Task: estimate the ML-r2SCAN+rVV10 with HSE06 band edges result for V(110)/Sr-terminated SrZrO3(101) (orthorhombic perovskite structure).
Answer: electron barrier 0.79 eV

Q: What does ML-r2SCAN+rVV10 with HSE06 band edges give for K(110)/ZrO2(100) (polar orthorhombic hafnia structure)?
A: The electron barrier is 0.63 eV.

Q: What does ML-r2SCAN+rVV10 with HSE06 band edges give for Rh(001)/Hf-terminated SrHfO3(101) (orthorhombic perovskite structure)?
A: The electron barrier is 3.04 eV.

Q: What does ML-r2SCAN+rVV10 with HSE06 band edges give for Ni(001)/KMgF3(110) (cubic perovskite structure)?
A: The electron barrier is 3.38 eV.

Q: What does ML-r2SCAN+rVV10 with HSE06 band edges give for Cr(110) on La2SiO5(−101) (X1 oxyorthosilicate structure)?
A: The electron barrier is 2.13 eV.

Task: estimate the ML-r2SCAN+rVV10 with HSE06 band edges result for RuAl(110)/Ca-terminated CaZrO3(010) (orthorhombic perovskite structure).
Answer: electron barrier 1.92 eV

Task: estimate the ML-r2SCAN+rVV10 with HSE06 band edges result for Nb(110)/SrF2(111) (fluorite structure).
Answer: electron barrier 2.46 eV

Task: estimate the ML-r2SCAN+rVV10 with HSE06 band edges result for Y(0001)/Sc2Si2O7(110) (thortveitite structure).
Answer: electron barrier 1.19 eV

Task: estimate the ML-r2SCAN+rVV10 with HSE06 band edges result for K(110)/SnO(001) (litharge structure).
Answer: electron barrier -0.72 eV

Task: estimate the ML-r2SCAN+rVV10 with HSE06 band edges result for Pt(111)/ThO2(110) (fluorite structure).
Answer: electron barrier 3.98 eV

Task: estimate the ML-r2SCAN+rVV10 with HSE06 band edges result for Al(001)/MgCO3(10−14) (calcite structure).
Answer: electron barrier 2.24 eV

Q: What does ML-r2SCAN+rVV10 with HSE06 band edges give for Cu(001)/Zr-terminated CaZrO3(010) (orthorhombic perovskite structure)?
A: The electron barrier is 2.17 eV.

Task: estimate the ML-r2SCAN+rVV10 with HSE06 band edges result for Ta(110)/MgTiO3(10−14) (ilmenite structure).
Answer: electron barrier 0.83 eV

Task: estimate the ML-r2SCAN+rVV10 with HSE06 band edges result for Re(0001)/BeAl2O4(101) (olivine structure).
Answer: electron barrier 4.55 eV

Task: estimate the ML-r2SCAN+rVV10 with HSE06 band edges result for Zn(0001) on Li3PO4(110) (lithiophosphate structure).
Answer: electron barrier 4.59 eV

Task: estimate the ML-r2SCAN+rVV10 with HSE06 band edges result for Cu3Au(111)/GeO2(101) (rutile structure).
Answer: electron barrier 0.64 eV

Task: estimate the ML-r2SCAN+rVV10 with HSE06 band edges result for Al3Sc(111)/HfO2(100) (polar orthorhombic hafnia structure).
Answer: electron barrier 1.63 eV

Q: What does ML-r2SCAN+rVV10 with HSE06 band edges give for V(110)/ThO2(110) (fluorite structure)?
A: The electron barrier is 1.63 eV.

Q: What does ML-r2SCAN+rVV10 with HSE06 band edges give for Pt3Sn(111)/Sn-terminated SrSnO3(010) (orthorhombic perovskite structure)?
A: The electron barrier is 1.50 eV.

Q: What does ML-r2SCAN+rVV10 with HSE06 band edges give for Ni(001)/MgCO3(10−14) (calcite structure)?
A: The electron barrier is 2.63 eV.

Task: estimate the ML-r2SCAN+rVV10 with HSE06 band edges result for Cd(0001)/YAlO3(001) (orthorhombic perovskite structure).
Answer: electron barrier 3.31 eV

Task: estimate the ML-r2SCAN+rVV10 with HSE06 band edges result for In(101)/Ti-terminated PbTiO3(100) (tetragonal perovskite structure).
Answer: electron barrier 0.61 eV

Q: What does ML-r2SCAN+rVV10 with HSE06 band edges give for Sb(0001) on MgCO3(10−14) (calcite structure)?
A: The electron barrier is 2.97 eV.

Task: estimate the ML-r2SCAN+rVV10 with HSE06 band edges result for Sb(0001)/La-terminated La2SiO5(010) (X1 oxyorthosilicate structure).
Answer: electron barrier 3.06 eV

Q: What does ML-r2SCAN+rVV10 with HSE06 band edges give for Sc(0001)/Al-terminated LiAlO2(101) (γ-LiAlO2 structure)?
A: The electron barrier is 2.03 eV.

Task: estimate the ML-r2SCAN+rVV10 with HSE06 band edges result for K(110)/CdF2(110) (fluorite structure).
Answer: electron barrier -0.23 eV

Q: What does ML-r2SCAN+rVV10 with HSE06 band edges give for Cu(111)/AlF3(01−12) (rhombohedral trifluoride structure)?
A: The electron barrier is 2.03 eV.

Task: estimate the ML-r2SCAN+rVV10 with HSE06 band edges result for La(001)/LiTaO3(11−20) (lithium niobate structure).
Answer: electron barrier 0.67 eV

Task: estimate the ML-r2SCAN+rVV10 with HSE06 band edges result for Ni(001)/MgGa2O4(001) (spinel structure).
Answer: electron barrier 1.57 eV

Q: What does ML-r2SCAN+rVV10 with HSE06 band edges give for Pb(111)/GeO2(110) (rutile structure)?
A: The electron barrier is 0.34 eV.

Q: What does ML-r2SCAN+rVV10 with HSE06 band edges give for Au(001) on MgF2(110) (rutile structure)?
A: The electron barrier is 3.39 eV.

Q: What does ML-r2SCAN+rVV10 with HSE06 band edges give for Zn(0001)/Li-terminated LiAlO2(101) (γ-LiAlO2 structure)?
A: The electron barrier is 2.55 eV.